Compound	Symmetry	System	Theory	Remark	Result
Mg₂TeSe	Cm, No. 8	F_Te	ML-DD-RSH-CAM	further charges may be stable	(1+/0) defect level above the top of the valence band 2.88 eV
Sr₄CrIrV₂O₁₂	P-1, No. 2	-	ML-HSE06, on the structure from r²SCAN+U	-	electronic part of the relative permittivity (ε_el) 8.2
K₄ZnPbV₄O₁₄	Imma, No. 74	-	ML-r²SCAN+U	-	G-modulus 26.7 GPa
Ni6Co2W	Immm	-	ML-r2SCAN	-	estimated band gap 0.00 eV